a-SiO₂/(Ho,Mg)O_x/a-HfO₂ (Ho:Mg = 50:50 in the interlayer) / ML-r2SCAN meta-GGA (remark: a learned potential made the glass; this method failed a lab check; the HfO2 is largely crystalline) / shift in threshold voltage -0.343 V
Fm-3m Cu(100) on P4/nmm LiOH(001) / ML-r2SCAN+rVV10 (remark: this method failed a lab check) / W_sep 0.34 J/m2
Cd(0001) on TaN-ended TaN(11−21) (ε-TaN structure) / ML-r2SCAN+rVV10 (remark: this method failed a lab check) / W_sep 1.59 J/m2
InGaAs (In fraction 0.4375)/InAsP (P fraction 0.375) heterostructure, (001) orientation, at the in-plane lattice constant of InP / ML-HSE06 with spin–orbit coupling (remark: this method failed a lab check) / VBO (In₀.₄₃₇₅Ga₀.₅₆₂₅As relative to InAs₀.₆₂₅P₀.₃₇₅) 0.07 eV
C₁₁H₉N₃O [P1̄] / ML-HSE06 hybrid DFT / estimated VBM–CBM gap 3.40 eV
Mo5Si4 [Pnma], (100) surface / ML-r2SCAN meta-GGA / E_vac − E_F 4.36 eV
ScAsS3 [Pnma], O on S's site, in the growth that favours it most / ML-r2SCAN+rVV10 with HSE06 band edges (remark: further charges may be stable) / E_form (E_F at midgap) 0.66 eV
CoP3 [Im-3], C on P's site / ML-HSE06 hybrid DFT (remark: further charges may be stable) / acceptor level (0/-1) above E_v 0.00 eV
Zn₃FeAu₂O₅ (zinc iron gold oxide) [P6₃] / ML-r2SCAN+U / m_e* 0.77 mₑ
amorphous germanium silicon oxide (Ge₀.₇₇Si₀.₂₃O₂) / ML-r2SCAN+rVV10 (remark: a learned potential made the glass) / mass density (ρ) 3.30 g/cm³
bismuth [R3̄m], Ti in dilute solid solution / ML-r2SCAN+rVV10 / solution energy relative to the elemental solute 1.36 eV
Pt(001) on Sr2TiO4(001) (K2NiF4 structure) / ML-r2SCAN+rVV10 (remark: this method failed a lab check) / W_sep 1.45 J/m2
ZnCaSeS [R3m], Se vacancy (VSe) / ML-r2SCAN with HSE06 band edges (remark: further charges may be stable) / acceptor level (0/-1) above E_v 2.67 eV
In₃Sc₃O₅F₈ [P2₁/c] / ML-r2SCAN+rVV10 / E_f -3.28 eV atom⁻¹
a-ZnTeGeOx (Zn:Te:Ge = 45:31:24) / ML-r2SCAN+rVV10 (remark: a learned potential made the glass) / Young's modulus of elasticity 62 GPa
amorphous Ge38As25Se17Te20 / ML-r2SCAN+D3 (remark: a learned potential made the glass) / energy of formation (E_form) 0.03 eV atom⁻¹
In0.9375Ga0.0625As/In0.3125Al0.5625Ga0.125Sb on GaSb(001) / ML-HSE06 with spin–orbit coupling (remark: this method failed a lab check) / CBO (In₀.₃₁₂₅Al₀.₅₆₂₅Ga₀.₁₂₅Sb relative to In₀.₉₃₇₅Ga₀.₀₆₂₅As) 1.37 eV
a-Dy₀.₈Mg₀.₂O₁.₄/4H-SiC stack / ML-r2SCAN with hybrid band edges (remark: a learned potential made the glass; this method failed a lab check; 4f levels left out) / ΔE_c (Dy₀.₈Mg₀.₂O₁.₄ minus 4H-SiC) -0.15 eV
Sr2LiAl3 [Fmmm] / ML-r2SCAN meta-GGA / estimated VBM–CBM gap 0.00 eV
Ba2SeS [I41/amd] / ML-r2SCAN+rVV10 / m_e* 0.44 mₑ
Mg₂Sr₄Ge₃O₁₂ [P3̄m1], O self-interstitial (Oᵢ) / ML-r2SCAN with HSE06 band edges (remark: further charges may be stable) / donor level (+1/0) above E_v 0.95 eV
Ibam SiS2(010) on Fm-3m Cs2ZrF6(110) / ML-r2SCAN+rVV10 with HSE06 band edges / VBO (SiS₂ relative to Cs₂ZrF₆) 3.27 eV
BaCoZn2Ga [P4/mmm] / ML-r2SCAN meta-GGA / E_f -0.20 eV atom⁻¹
Zr-Ta-V-Al compound Zr₄TaVAl₂ [Amm2], (122) surface plane / ML-r2SCAN meta-GGA / surface energy per unit area 1.92 J/m2